Estimated by a model fitted to DFT

film of Ag (111) [Fm-3m] on Ta2Ni (110) [I4/mcm] | estimated r2SCAN+rVV10 | W_sep: 3.4 J/m^2
film of CoSn (20-21) [P6/mmm] on TaO2 (100) [P4_2/mnm] | estimated r2SCAN+rVV10 | W_sep: 1.4 J/m^2
film of WC (11-20) [P-6m2] on CaSO4 (010) [Cmcm] | estimated r2SCAN+rVV10 (remark: this method failed a lab check: work of separation) | W_sep: 0.59 J/m^2
R-3m BaGeF6(01-12) on Fm-3m BaTe(100) | estimated r2SCAN+rVV10 | W_sep: 0.47 J/m^2
I4/mcm Ir3Si(101) on I4/mmm In(110) | estimated r2SCAN+rVV10 | W_sep: 2.77 J/m^2
Pb (001)–B2O3 (01−11) interface | estimated r2SCAN+rVV10 (remark: this method failed a lab check: a work of adhesion's change between two substrates) | W_sep: 0.26 J/m^2
film of Hf2Ge (112) [I4/mcm] on Ti6O (10-10) [P-31c] | estimated r2SCAN+rVV10 | W_sep: 4.28 J/m^2
film of MoO2 (100) [P4_2/mnm] on YSi2 (10-10) [P6/mmm] | estimated r2SCAN+rVV10 | W_sep: 1.87 J/m^2
film of RbTmO2 (0001) [R-3m] on RbDyO2 (10-14) [R-3m] | estimated r2SCAN+rVV10 | W_sep: 0.26 J/m^2
film of MnPt (110) [P4/mmm] on AlGaAs2 (100) [P-4m2] [zincblende (110)] | estimated r2SCAN+rVV10 (remark: this method failed a lab check: work of separation) | W_sep: 2.21 J/m^2
film of YInO3 (10-10) [P6_3cm] on CsPbCl3 (100) [Pm-3m] | estimated r2SCAN+rVV10 | W_sep: 0.89 J/m^2
film of Ag2SiS3 (001) [P2_1/c] on CaS (100) [Fm-3m] | estimated r2SCAN+rVV10 | W_sep: 0.57 J/m^2
film of Y2BiO2 (101) [I4/mmm] on TiS2 (0001) [P-3m1] | estimated r2SCAN+rVV10 (remark: this method failed a lab check: work of separation) | W_sep: 1.14 J/m^2
film of Hf3Al3C5 (0001) [P6_3/mmc] on TiSi2 (001) [Cmcm] | estimated r2SCAN+rVV10 | W_sep: 2.63 J/m^2
Pm-3m SrHg(111) on P63/mmc V2AlC(0001) | estimated r2SCAN+rVV10 | W_sep: 2.37 J/m^2
film of YbIn (100) [Pm-3m] on TmOI (001) [P4/nmm] | estimated r2SCAN+rVV10 (remark: this method failed a lab check: work of separation) | W_sep: 1.15 J/m^2
film of MoTe2 (001) [P2_1/m] on Hf2Ge (211) [I4/mcm] | estimated r2SCAN+rVV10 | W_sep: 1.18 J/m^2
film of Y3Ge5 (001) [Fdd2] on Li (100) [Im-3m] | estimated r2SCAN+rVV10 | W_sep: 1.82 J/m^2
film of ZrIr3 (100) [Pm-3m] on Sr2Nb2O7 (010) [Cmc2_1] | estimated r2SCAN+rVV10 (remark: this method failed a lab check: work of separation) | W_sep: 1.55 J/m^2
CoAl(110) on B-ended Ta2B(001) (CuAl2 structure) | estimated r2SCAN+rVV10 (remark: this method has passed no lab check, and failed one on pairs that react) | W_sep: 4.2 J/m^2
film of Hf5Si3 (10-10) [P6_3/mcm] on GaN (110) [F-43m] | estimated r2SCAN+rVV10 (remark: this method failed a lab check: work of separation) | W_sep: 3.61 J/m^2
film of YB2 (10-10) [P6/mmm] on B4C (010) [Cm] | estimated r2SCAN+rVV10 (remark: this method failed a lab check: work of separation) | W_sep: 4.82 J/m^2
film of Al (100) [Fm-3m] on Sb2Te (0001) [P-3m1] | estimated r2SCAN+rVV10 | W_sep: 0.73 J/m^2
film of PtAl (111) [P2_13] on Th (111) [Fm-3m] | estimated r2SCAN+rVV10 | W_sep: 3.93 J/m^2
film of CaAg (010) [Cmcm] on MgF2 (100) [P4_2/mnm] | estimated r2SCAN+rVV10 (remark: this method failed a lab check: work of separation) | W_sep: 0.72 J/m^2
Zr(0001) on K-ended KMgF3(001) (cubic perovskite structure) | estimated r2SCAN+rVV10 (remark: this method failed a lab check: a work of adhesion's change between two substrates) | W_sep: 0.64 J/m^2
film of SrSe (100) [Fm-3m] on LaNbO4 (22-1) [C2/c] | estimated r2SCAN+rVV10 | W_sep: 0.73 J/m^2
film of Al (111) [Fm-3m] on Fe (110) [Im-3m] | estimated r2SCAN+rVV10 | W_sep: 3.79 J/m^2
film of Pd20Te7 (01-12) [R-3] on Co2FeAl (100) [Fm-3m] | estimated r2SCAN+rVV10 | W_sep: 3.16 J/m^2
film of GeTe (110) [Fm-3m] on LiZnN (110) [F-43m] | estimated r2SCAN+rVV10 | W_sep: 0.95 J/m^2
film of Ag (100) [Fm-3m] on Nb3Ge (110) [Pm-3n] | estimated r2SCAN+rVV10 | W_sep: 2.76 J/m^2
film of Ta (100) [Im-3m] on YNi2 (110) [Fd-3m] | estimated r2SCAN+rVV10 | W_sep: 4.15 J/m^2